Machine-learning estimates, not calculations

MgGeN2 (100)/ScAlN2 (110) [wurtzite (10-10)] stack
functional: ML-predicted r2SCAN+rVV10
ideal work of separation (W_sep): 3.87 J m⁻²

C2/m Ga2O3(100) on Fm-3m PbSe(111)
functional: ML-predicted r2SCAN+rVV10
ideal work of separation (W_sep): 0.34 J m⁻²

HfGe2 (001)/CaTi2O4 (001) stack
functional: ML-predicted r2SCAN+rVV10
ideal work of separation (W_sep): 1.31 J m⁻²

cubic GeTe (100)/PbZrO3 (001) stack
functional: ML-predicted r2SCAN+rVV10
ideal work of separation (W_sep): 0.78 J m⁻²

Fm-3m TiC(100) on Pnnm PtGe2(110)
functional: ML-predicted r2SCAN+rVV10
ideal work of separation (W_sep): 1.87 J m⁻²

Ir (111)/CdF2 (110)
functional: ML-predicted r2SCAN+rVV10
remark: this method failed a lab check: a work of adhesion's change between two substrates
separation work: 1.08 J m⁻²

TmAu (100)/AlB2-type YSi2 (10-10) stack
functional: ML-predicted r2SCAN+rVV10
ideal work of separation (W_sep): 2.64 J m⁻²

Fd-3m ZrW2(100) on F-43m BeTe(100)
functional: ML-predicted r2SCAN+rVV10
remark: this method failed a lab check: work of separation
ideal work of separation (W_sep): 3.04 J m⁻²

NdSF (001)/Cu2ZnSnSe4 (001) stack
functional: ML-predicted r2SCAN+rVV10
ideal work of separation (W_sep): 0.87 J m⁻²

Ti2O (10-10)/CoGa (110) stack
functional: ML-predicted r2SCAN+rVV10
ideal work of separation (W_sep): 4.17 J m⁻²

Ra (100)/AlGaN2 (100) [wurtzite (11-20)] stack
functional: ML-predicted r2SCAN+rVV10
remark: this method failed a lab check: work of separation
ideal work of separation (W_sep): 1.27 J m⁻²

CoPt (001)/CuMnAs (100) stack
functional: ML-predicted r2SCAN+rVV10
ideal work of separation (W_sep): 3.74 J m⁻²

V (110)/B-terminated MgB2 (10−14)
functional: ML-predicted r2SCAN+rVV10
remark: this method has passed no lab check, and failed one on pairs that react
separation work: 3.51 J m⁻²

GaF3 (10-14)/KI (110) stack
functional: ML-predicted r2SCAN+rVV10
ideal work of separation (W_sep): 0.67 J m⁻²

TaC (100)/Ga4GeO8 (001) stack
functional: ML-predicted r2SCAN+rVV10
remark: this method failed a lab check: work of separation
ideal work of separation (W_sep): 1.51 J m⁻²

P63/mmc NiSb(10-11) on Fm-3m VN(100)
functional: ML-predicted r2SCAN+rVV10
ideal work of separation (W_sep): 2.25 J m⁻²

c-BN (100)/Zr3GeO8 (001) stack
functional: ML-predicted r2SCAN+rVV10
ideal work of separation (W_sep): 4.46 J m⁻²

Pd (111)/Sr-terminated SrHfO3 (101)
functional: ML-predicted r2SCAN+rVV10
remark: this method failed a lab check: a work of adhesion's change between two substrates
separation work: 1.16 J m⁻²

R-3m HgIn(01-12) on R-3 NaBiO3(0001)
functional: ML-predicted r2SCAN+rVV10
remark: this method failed a lab check: work of separation
ideal work of separation (W_sep): 1.26 J m⁻²

SiO2 (001) (I-42d)/trigonal Pr2O3 (0001) stack
functional: ML-predicted r2SCAN+rVV10
ideal work of separation (W_sep): 2.41 J m⁻²

Hf2Si (101)/PtSe2 (0001) stack
functional: ML-predicted r2SCAN+rVV10
ideal work of separation (W_sep): 1.76 J m⁻²

Immm Na2PtO2(010) on P42/mnm MgF2(100)
functional: ML-predicted r2SCAN+rVV10
ideal work of separation (W_sep): 0.98 J m⁻²

Ta2N (10-10)/Nb3Sn (110) stack
functional: ML-predicted r2SCAN+rVV10
ideal work of separation (W_sep): 5.09 J m⁻²

Pt (110)/Fe3Al (110) stack
functional: ML-predicted r2SCAN+rVV10
ideal work of separation (W_sep): 5.41 J m⁻²